Estimated by a model fitted to DFT

rhombohedral LaCuO2(01-12) grown on cubic Si(100) was studied in ML-predicted r²SCAN+rVV10, where its work of separation per unit area equals 1.91 J/m^2.
Fm-3m BaF2(110) on Pm-3m BaZrO3(100) was studied in ML-predicted r²SCAN+rVV10, where its work of separation per unit area equals 1.31 J/m^2.
Within ML-predicted r²SCAN+rVV10, tetragonal SrTiN2(001) grown on tetragonal SrMoO4(001) is found to have a work of separation per unit area of 0.81 J/m^2.
Within ML-predicted r²SCAN+rVV10, P63mc MoN(10-11) on I4/mmm Pt2Si(112) is found to have a work of separation per unit area of 2.69 J/m^2.
Within ML-predicted r²SCAN+rVV10, CrB-type TaB(111) grown on orthorhombic PtSi(011) is found to have a work of separation per unit area of 3.41 J/m^2.
Within ML-predicted r²SCAN+rVV10, rhombohedral Ni3C(10-14) grown on cubic V3Si(100) is found to have a work of separation per unit area of 4.63 J/m^2.
P6/mmm YSi2(11-20) on Pm-3m LaCd(110) was studied in ML-predicted r²SCAN+rVV10, where its work of separation per unit area equals 2.01 J/m^2.
orthorhombic CrB(021) grown on TiO2(110) (P4_2/mnm) was studied in ML-predicted r²SCAN+rVV10 (remark: this method failed a lab check: work of separation), where its work of separation per unit area equals 2.57 J/m^2.
tetragonal AgAlS2(110) grown on cubic CdF2(111) was studied in ML-predicted r²SCAN+rVV10, where its work of separation per unit area equals 0.97 J/m^2.
Cmc21 Bi2GeO5(110) on Pm-3m K3OI(100) was studied in ML-predicted r²SCAN+rVV10, where its work of separation per unit area equals 1.58 J/m^2.
Zn(0001) bonded to rutile-structured IrO2(110) was studied in ML-predicted r²SCAN+rVV10 (remark: this method has passed no lab check, and failed one on pairs that react), where its interface separation energy equals 2.1 J/m^2.
Within ML-predicted r²SCAN+rVV10, orthorhombic ScSi(010) grown on tetragonal MgSiAs2(110) (remark: this method failed a lab check: work of separation) is found to have a work of separation per unit area of 1.52 J/m^2.
Within ML-predicted r²SCAN+rVV10, P42/mnm RuO2(100) on P63/mmc AgAlO2(11-20) (remark: this method failed a lab check: work of separation) is found to have a work of separation per unit area of 0.86 J/m^2.
cubic AuZn(100) grown on rhombohedral BaTiF6(11-20) was studied in ML-predicted r²SCAN+rVV10 (remark: this method failed a lab check: work of separation), where its work of separation per unit area equals 0.46 J/m^2.
Within ML-predicted r²SCAN+rVV10, fcc Rh(100) grown on hexagonal TiB2(0001) is found to have a work of separation per unit area of 7.07 J/m^2.
sulvanite-type Cu3VSe4(100) grown on tetragonal SnF4(001) was studied in ML-predicted r²SCAN+rVV10, where its work of separation per unit area equals 0.43 J/m^2.
Pm-3m ScPd3(100) on Pm-3m Fe4N(111) was studied in ML-predicted r²SCAN+rVV10, where its work of separation per unit area equals 3.64 J/m^2.
B2 TiRe(110) grown on tetragonal ZrH2(101) was studied in ML-predicted r²SCAN+rVV10, where its work of separation per unit area equals 3.42 J/m^2.
hexagonal NiAs(10-11) grown on orthorhombic LaYO3(001) was studied in ML-predicted r²SCAN+rVV10 (remark: this method failed a lab check: work of separation), where its work of separation per unit area equals 1.38 J/m^2.
hexagonal TiSe(10-10) grown on tetragonal Ta5Si3(110) was studied in ML-predicted r²SCAN+rVV10, where its work of separation per unit area equals 2.51 J/m^2.
Within ML-predicted r²SCAN+rVV10, Pm-3m TbZn(110) on Pnma GdAlO3(110) (remark: this method failed a lab check: work of separation) is found to have a work of separation per unit area of 1.68 J/m^2.
Within ML-predicted r²SCAN+rVV10, Pm-3m TmTl(110) on Fm-3m Rh(111) is found to have a work of separation per unit area of 3.85 J/m^2.
Within ML-predicted r²SCAN+rVV10, R-3c LaCuO3(01-12) on Pm-3m HfRu(110) is found to have a work of separation per unit area of 6.39 J/m^2.
orthorhombic ZrPtGe(100) grown on fcc Pt(100) was studied in ML-predicted r²SCAN+rVV10, where its work of separation per unit area equals 5.43 J/m^2.